Estimated by a model fitted to DFT

{"formula": "film of tetragonal Pt2Si(112) on cubic BaSnO3(100)", "xc": "surrogate r2SCAN+rVV10", "remark": "this method failed a lab check: work of separation", "work per unit area to separate the interface into two free surfaces [J m⁻²]": 1.7}
{"formula": "film of cubic PrHg(110) on orthorhombic Ti2Se(110)", "xc": "surrogate r2SCAN+rVV10", "work per unit area to separate the interface into two free surfaces [J m⁻²]": 2.2}
{"formula": "film of cubic Pt(100) on tetragonal InGaAs2(001) [zincblende (100)]", "xc": "surrogate r2SCAN+rVV10", "remark": "this method failed a lab check: work of separation", "work per unit area to separate the interface into two free surfaces [J m⁻²]": 2.9}
{"formula": "film of hexagonal Be(10-11) on hexagonal NiSb(0001)", "xc": "surrogate r2SCAN+rVV10", "work per unit area to separate the interface into two free surfaces [J m⁻²]": 3.6}
{"formula": "film of cubic Cu(111) on monoclinic Cu6Sn5(001)", "xc": "surrogate r2SCAN+rVV10", "work per unit area to separate the interface into two free surfaces [J m⁻²]": 2.4}
{"formula": "Rh(111) coating on TiO2-terminated BaTiO3(001)", "xc": "surrogate r2SCAN+rVV10", "remark": "this method failed a lab check: a work of adhesion's change between two substrates", "reversible work per unit area to separate the interface into two free surfaces [J m⁻²]": 1.8}
{"formula": "P6/mmm NdGa2(0001) on Pnma Sn2S3(101)", "xc": "surrogate r2SCAN+rVV10", "remark": "this method failed a lab check: work of separation", "work per unit area to separate the interface into two free surfaces [J m⁻²]": 2.1}
{"formula": "Pnma Ir2Si(001) on P4/mmm MnIr(112)", "xc": "surrogate r2SCAN+rVV10", "work per unit area to separate the interface into two free surfaces [J m⁻²]": 5.3}
{"formula": "Pm-3m TbHg(110) on P63/mmc Cr2AlC(0001)", "xc": "surrogate r2SCAN+rVV10", "work per unit area to separate the interface into two free surfaces [J m⁻²]": 3.4}
{"formula": "film of hexagonal Dy(0001) on cubic HfMo2(110)", "xc": "surrogate r2SCAN+rVV10", "work per unit area to separate the interface into two free surfaces [J m⁻²]": 3.6}
{"formula": "Fm-3m TiN(100) on Pm-3n Nb3Te(100)", "xc": "surrogate r2SCAN+rVV10", "work per unit area to separate the interface into two free surfaces [J m⁻²]": 2}
{"formula": "film of rhombohedral B13C2(01-15) on hexagonal Ru(0001)", "xc": "surrogate r2SCAN+rVV10", "work per unit area to separate the interface into two free surfaces [J m⁻²]": 4.4}
{"formula": "P4/mmm TiAl(110) on Pnma SnSe(100)", "xc": "surrogate r2SCAN+rVV10", "remark": "this method failed a lab check: work of separation", "work per unit area to separate the interface into two free surfaces [J m⁻²]": 1.3}
{"formula": "film of tetragonal IrO2(110) on orthorhombic YSi(010)", "xc": "surrogate r2SCAN+rVV10", "work per unit area to separate the interface into two free surfaces [J m⁻²]": 3.4}
{"formula": "P6/mmm ThNi2(0001) on P63/mmc TiSe(10-10)", "xc": "surrogate r2SCAN+rVV10", "work per unit area to separate the interface into two free surfaces [J m⁻²]": 2.6}
{"formula": "film of cubic Sc3InN(100) on cubic TaC(100)", "xc": "surrogate r2SCAN+rVV10", "work per unit area to separate the interface into two free surfaces [J m⁻²]": 3.9}
{"formula": "film of cubic ThSe(100) on cubic TiIr3(110)", "xc": "surrogate r2SCAN+rVV10", "work per unit area to separate the interface into two free surfaces [J m⁻²]": 3.4}
{"formula": "film of cubic Mo3Ga(111) on hexagonal Ti2GaN(0001)", "xc": "surrogate r2SCAN+rVV10", "work per unit area to separate the interface into two free surfaces [J m⁻²]": 4.4}
{"formula": "Pm-3m Ti3AlC(110) on Fd-3m LiZn(100)", "xc": "surrogate r2SCAN+rVV10", "work per unit area to separate the interface into two free surfaces [J m⁻²]": 2.8}
{"formula": "film of rhombohedral KErS2(10-11) on orthorhombic PbBr2(101)", "xc": "surrogate r2SCAN+rVV10", "work per unit area to separate the interface into two free surfaces [J m⁻²]": 0.5}
{"formula": "CuZn(110) coating on SrMoO4(001)", "xc": "surrogate r2SCAN+rVV10", "remark": "this method failed a lab check: a work of adhesion's change between two substrates", "reversible work per unit area to separate the interface into two free surfaces [J m⁻²]": 0.5}
{"formula": "film of monoclinic Bi2Ti4O11(100) on tetragonal K2HgO2(001)", "xc": "surrogate r2SCAN+rVV10", "work per unit area to separate the interface into two free surfaces [J m⁻²]": 0.4}
{"formula": "P63/mcm Nb5N6(0001) on Pa-3 RuTe2(111)", "xc": "surrogate r2SCAN+rVV10", "remark": "this method failed a lab check: work of separation", "work per unit area to separate the interface into two free surfaces [J m⁻²]": 2.2}
{"formula": "film of orthorhombic BaZnF4(010) on cubic ZnAl2S4(110)", "xc": "surrogate r2SCAN+rVV10", "work per unit area to separate the interface into two free surfaces [J m⁻²]": 0.6}
{"formula": "film of hexagonal YbSi2(10-11) on cubic LiZn(111)", "xc": "surrogate r2SCAN+rVV10", "work per unit area to separate the interface into two free surfaces [J m⁻²]": 1.4}
{"formula": "film of tetragonal TaNi2(001) on cubic NiSi2(110)", "xc": "surrogate r2SCAN+rVV10", "work per unit area to separate the interface into two free surfaces [J m⁻²]": 4.1}
{"formula": "film of orthorhombic Cr3C2(001) on hexagonal Ru(0001)", "xc": "surrogate r2SCAN+rVV10", "work per unit area to separate the interface into two free surfaces [J m⁻²]": 5.3}
{"formula": "film of cubic LuMg(100) on orthorhombic CuSbS2(001)", "xc": "surrogate r2SCAN+rVV10", "remark": "this method failed a lab check: work of separation", "work per unit area to separate the interface into two free surfaces [J m⁻²]": 4.3}
{"formula": "film of trigonal Ti2O(0001) on monoclinic YTaO4(001)", "xc": "surrogate r2SCAN+rVV10", "remark": "this method failed a lab check: work of separation", "work per unit area to separate the interface into two free surfaces [J m⁻²]": 2.9}
{"formula": "film of cubic ScAl3(100) on tetragonal MoSi2(110)", "xc": "surrogate r2SCAN+rVV10", "work per unit area to separate the interface into two free surfaces [J m⁻²]": 2.9}
{"formula": "Nb(110) coating on zinc blende-type SiC(110)", "xc": "surrogate r2SCAN+rVV10", "remark": "this method failed its lab check", "reversible work per unit area to separate the interface into two free surfaces [J m⁻²]": 3.9}
{"formula": "film of hexagonal Pt2B(10-10) on hexagonal V2GaC(0001)", "xc": "surrogate r2SCAN+rVV10", "work per unit area to separate the interface into two free surfaces [J m⁻²]": 5.2}